Values estimated by a neural network (not calculations)

When Cs₄Se₄V (No. 137) is calculated with ML-DD-r²SCANH with spin-orbit coupling, the predicted band gap is 2.4 eV. We ran ML-DD-r²SCANH with spin-orbit coupling on AgSrScS3 (Cmcm) and found that its predicted band gap is 2.5 eV. We ran ML-HSE06 hybrid DFT on BiBrCrO₄ (No. 12) and found that its predicted band gap is 2.3 eV. When BF₄H₄N (No. 140) is calculated with ML-HSE06 hybrid DFT, the predicted band gap is 9.8 eV. When Cs₂GeK₂Se₆Si (No. 1) is calculated with ML-HSE06 hybrid DFT, the predicted band gap is 2.9 eV. We ran ML-HSE06 hybrid DFT on F₁₃HHf₂Mg₂O (No. 1) and found that its predicted band gap is 6.8 eV. When InNb3As4 (P-43m) is calculated with ML-HSE06 hybrid DFT, the predicted band gap is 0.0 eV. When GeS (No. 136) is calculated with ML-HSE06 hybrid DFT, the predicted band gap is 0.6 eV. When C₄H₈CdBr₂N₈ (No. 14) is calculated with ML-HSE06 hybrid DFT, the predicted band gap is 5.0 eV. We ran ML-GW (G₀W₀@r²SCAN) on B₂FeGe₂O₆ (No. 12) and found that its predicted band gap is 2.7 eV. We ran ML-DD-r²SCANH with spin-orbit coupling on GeO₆RuTe (No. 14) and found that its predicted band gap is 2.3 eV. We ran ML-HSE06 hybrid DFT on MgMoO₆Ta (No. 102) and found that its predicted band gap is 2.1 eV. We ran ML-HSE06 hybrid DFT on Mo4O11F (Pc) and found that its predicted band gap is 0.5 eV. When SrZn₂(OH)₆·2H₂O (No. 14) is calculated with ML-HSE06 hybrid DFT, the predicted band gap is 5.4 eV. When Na2RbMnF6 (I4/mmm) is calculated with ML-GW (G₀W₀@r²SCAN), the predicted band gap is 5.1 eV. When BFLu₁₆O₅₅Th₁₅ (No. 6) is calculated with ML-HSE06 hybrid DFT, the predicted band gap is 5.3 eV.